Estimated by a model fitted to DFT

ML-predicted HSE06 predicts that a Sn_Hf-Fe_Hf pair in ferroelectric orthorhombic HfO2 (remark: shallow levels aren't counted) has a charge-state transition level (2-/4-) referenced to the VBM of 4.89 eV.
surrogate HSE06 predicts that C on O's site next to interstitial Cu in α-Al2O3 (space group R-3c) (remark: shallow levels aren't counted) has a charge-state transition level (+/0) referenced to the VBM of 3.66 eV.
ML-estimated HSE06 gives a K_i-Be_Si pair in 4H-SiC (remark: shallow levels aren't counted) a charge-state transition level (0/-) referenced to the VBM of 0.61 eV.